## Pnnm CaCl2 (100) deposited on Pm-3m SrZrO3 (100), coincidence cell 3
ML-r2SCAN+rVV10 with HSE06 band edges results
valence band step from SrZrO3 to CaCl2: -0.67 eV